Estimates, from a fitted model

Columns: ML-estimated band gap [electronvolts]; ML-estimated Debye temperature [K]; ML-estimated high-frequency relative permittivity
K3NbS4 is 3.12, 201, 3.79
K2Cd3(SeO3)4 is 4.72, 257, 3.17
Na2Al2GeTe6 is 1.50, 153, 6.6
Ga5CuO8 is 2.54, 522, 3.98
Hf3WN6 is 1.85, 404, 8.4
cubic Zn0.02Cd0.98Te (F-43m) is 1.52, 161, 7.2
rhombohedral BeAl2O2S2 (R-3m) is 5.15, 676, 4.27
Cs0.2Ag0.8F is 2.99, 165, 2.88
BaAlSi3.5Ti0.5N5O3 is 3.99, 631, 3.80
Gd2Al2GeO8 is 6.01, 505, 3.49
Ge3Pb0.8Sr0.2O7 is 4.04, 350, 3.67
CoSiN2 is 2.24, 699, 6.4
DyTlSe2 is 1.49, 181, 7.8
orthorhombic LiPtPSe2 (Cmc21) is 1.17, 227, 10.4
Cu0.9Ag0.1SbS2 is 1.40, 261, 11.4
BiPYO4Cl is 3.37, 324, 4.16
CaLaAgSe3 is 2.23, 224, 6.7
BeGaNS is 4.11, 614, 5.2
Lu(InSe2)3 is 1.35, 193, 7.6
NaP3S6 is 2.79, 216, 4.96
Cu7Sn0.4Ge0.6Se5I is 1.24, 218, 8.4
NbO0.8722Te0.0178N is 2.02, 587, 9.4
Cu2.88Ba0.12Mo2H2O10 is 2.44, 346, 3.86
Na1.8K0.2PdN4O12 is 2.59, 261, 2.61
BaGdCu0.99Ag0.01Se3 is 1.97, 217, 6.7
Bi0.94O6.94Pr1.06Ru2 is 0.26, 397, 8.9
Ag2ZnGeS4 is 2.54, 254, 5.9
Cd0.88Be0.12S (F-43m) is 2.66, 233, 5.2
As2Se7 is 1.75, 154, 8.4
ScNi0.05SbPt0.95 is 0.58, 311, 15.4
MnFe(BiO3)2 is 1.62, 308, 6.7
SiBiTe2O is 0.70, 182, 11.9